Formula  Symmetry  Method  Result
ordered Zr0.75Ti0.25O2  R3  ML-r2SCAN+rVV10  hole mass 3.3 m_e
LaBiCu2O2S2  P4mm  ML-r2SCAN  hole mass 2.00 m_e
BiGa3O6F2  Cmmm  ML-r2SCAN  hole mass 1.97 m_e
Cs2SrAs2O7  C2/c  ML-r2SCAN  hole mass 9.7 m_e
CsNaCdSi  P21/m  ML-r2SCAN  hole mass 0.94 m_e
RbAgCeBr6  P-31c  ML-r2SCAN+rVV10  hole mass 15.6 m_e
AgBiBa2F8  Cmmm  ML-r2SCAN+U  hole mass 8.4 m_e
C6H6N4NiTe2  P212121  ML-r2SCAN+rVV10  hole mass 2.95 m_e
SrBi  P-62m  ML-r2SCAN  hole mass 0.44 m_e
KNdCl4  I41/amd  ML-r2SCAN+rVV10, without spin-orbit coupling, averaged at 300 K, over all directions  mean hole mass 2.49 mₑ
BaYMgNbO6  P1  ML-r2SCAN  hole mass 3.7 m_e
Fr2PbF6  P-3m1  ML-r2SCAN  hole mass 15.5 m_e
Ba2Fe2Se2S  C2/m  ML-r2SCAN+rVV10  hole mass 4.3 m_e
PbSnMnCl6  P-31c  ML-r2SCAN+U+rVV10  hole mass 1.10 m_e
ordered Hg0.5Zn0.5GeAs2  I-4  ML-r2SCAN  hole mass 0.289 m_e
BaLaCuSe3  Pnma  ML-r2SCAN  hole mass 1.36 m_e
NaTe3O8  C2/m  ML-r2SCAN+U  hole mass 2.37 m_e
NaK2VCl6  C2/m  ML-r2SCAN+U+rVV10  hole mass 11.6 m_e
ordered Cs2K0.5Na0.5Bi  P-6m2  ML-r2SCAN+rVV10  hole mass 2.69 m_e
Ca3FeMoO7  Cm  ML-r2SCAN+U  hole mass 4.7 m_e
BaMg(CN2)2  Pbca  ML-r2SCAN  hole mass 3.4 m_e
AsIO6  R-3  ML-r2SCAN  hole mass 3.6 m_e
LaHfSbO6  C2/c  ML-r2SCAN+rVV10  hole mass 4.8 m_e
C12H16N2O  P-1  ML-r2SCAN+rVV10  hole mass 9.1 m_e
Se7H10Ag2O  Pca21  ML-r2SCAN+rVV10  hole mass 2.17 m_e
BaAu2GeSe2Te2  C2  ML-r2SCAN+rVV10  hole mass 0.44 m_e
Bi5MnHg4O15  P1  ML-r2SCAN+U  hole mass 4.8 m_e
NaSr2Co(CN2)4  C2/c  ML-r2SCAN  hole mass 3.6 m_e
Mg13Mn17O48  P-1  ML-r2SCAN+U  hole mass 14.0 m_e
Cu3ZnF8  Cm  ML-r2SCAN  hole mass 11.5 m_e
NaMgAlV3F18  C2  ML-r2SCAN+U  hole mass 25.9 m_e
Ca3SeS2  P-3m1  ML-r2SCAN+rVV10  hole mass 0.84 m_e